These calculated values have been blurred a little, so none is exact.

Approximate r2SCAN (VASP, relaxed, spin orbit: False) predicts the segregation energy E_seg from the bulk for Si-site Sb at the junction of amorphous Ti0.50Si0.50 with Si (sample no. 14, layer 2, site no. 3, local environment: 2 Ti, 4 Si) to be about -1.15 eV.
For the Cd0.6875Mg0.3125Te/In0.9375Ga0.0625Sb interface on Cd0.6875Mg0.3125Te(110) (remark: this method failed a lab check: barrier for electrons), the CBO (In0.9375Ga0.0625Sb relative to Cd0.6875Mg0.3125Te) expected from approximate HSE06 with spin–orbit coupling is about -0.71 eV.
At the approximate r²SCAN level, the peak energy of the highest guest-atom jump for V_Al-mediated In_Al diffusion in zinc-blende aluminum arsenide (3- charge state) is about 2.03 eV.
The approximate HSE E(solute at interface) − E(solute in bulk GaAs) for interfacial B occupying Al or Ga lattice sites in the AlAs/GaAs(001) heterostructure (1.56×10¹⁴ per cm²) is 0.04 eV.
Modelling diffusion of interstitial C in bixbyite yttrium oxide (2- charge state) with approximate r²SCAN, one finds that the energy barrier for migration along [0 1 0] is about 1.44 eV.
For F_i at the Si/Si0.75Ge0.25(001) heterointerface (1.66×10¹⁴ per cm²) (remark: the alloy is an ordered stand-in), approximate HSE gives the E(solute at interface) − E(solute in bulk Si0.75Ge0.25) as about -0.08 eV.
Q: What is the approximate r²SCAN three-dimensional migration energy for V_Au-mediated Al_Au diffusion in fcc gold? A: about 0.34 eV.
In this work, the CBO (GaAs0.5Sb0.5 relative to AlAs0.625Sb0.375) for AlAs0.625Sb0.375/GaAs0.5Sb0.5 on InP(001) at the approximate HSE06 with spin–orbit coupling level is about -0.3 eV.
Note on substitutional N on the O site complexed with substitutional N on the O site in α-quartz silica: lowest energy found relative to the nearest-neighbour configuration for defects 3.56 Å apart in charge state -2 with approximate r²SCAN is -0.02 eV.
